Estimated by a model fitted to DFT

ZnS (space group F-43m), interstitial Co atoms carrying total charge +1, zinc-blende; surrogate r2SCAN; activation energy for migration: 0.57 eV
alpha-GaN, substitutional S on the N site next to an interstitial Fe atom; estimated HSE06 (remark: shallow levels aren't counted); energy of the +2/+1 transition below the conduction band bottom: 1.25 eV
wurtzite AlN (space group P63mc), Zn_Al-N_i complex; estimated HSE06; binding energy when E_F lies at the valence band's top: 1.59 eV
tetragonal ZrO2, Lu on the Zr site paired with a Zr vacancy, q = -5; ML-HSE06; diffusion barrier: 3.2 eV
wurtzite BeO, As_Be substitution next to substitutional P on the O sublattice; estimated HSE06; pair binding energy (As_Be(-3) + P_O(-1) → As_Be–P_O(-4)): 0.04 eV
o-HfO2 (space group Pca21), W occupying one Hf site adjacent to a single Si atom replacing Hf; ML-HSE06; binding energy evaluated at the conduction band's bottom: -0.93 eV
beta-Ga2O3 (space group C2/m), nearest-neighbor pair of yttrium at a gallium site and carbon replacing an oxygen atom; surrogate HSE06; binding energy (positive if they attract) (C_O(+3) + Y_Ga(0) → C_O–Y_Ga(+3)): 0.01 eV
rhombohedral LaAlO3, Nb on La's site next to Y on Al's site; ML-predicted HSE06; neutral-state association energy: 0.36 eV
TaN (space group P-6m2), Zn on the N site paired with a N vacancy, WC-type; ML-r2SCAN; migration barrier: 4.66 eV
4H-SiC (space group P63mc), silver atom occupying a carbon site paired with an O_i interstitial; ML-estimated HSE06 (remark: shallow levels aren't counted); transition level above valence band (+3/+2): 0 eV
θ-Al2O3 (space group C2/m), complex of Ca in place of one Al atom and Mg on the Al site; ML-HSE06; stabilization energy of the pair in Ca_Al(0) + Mg_Al(-1) → Ca_Al–Mg_Al(-1): 0.31 eV
cuprite (Cu2O), F interstitial immediately neighbouring S on the O sublattice; surrogate HSE06 (remark: shallow levels aren't counted); transition level above valence band (0/-1): 0.9 eV
zinc-blende GaAs (space group F-43m), K on Ga's site next to interstitial Cl; ML-estimated HSE06; binding energy (positive if they attract) (between neutral defects): 1.26 eV
bulk hexagonal BN, Ga_N-H_i complex; ML-HSE06 (remark: shallow levels aren't counted); (0/-1) level measured from the valence band maximum: 3.12 eV
diamond cubic silicon, vanadium at an interstitial site adjacent to a native Si interstitial; surrogate HSE06 hybrid DFT; binding energy of the complex for (Si_i-vanadium_i) (q = -1) from Si_i (q = -1) + vanadium_i (q = 0) (energy released on pairing): 2.45 eV
HfZrO4 (space group Pc), N_int, q = -1, ordered ferroelectric; ML-estimated r2SCAN; migration energy: 0.89 eV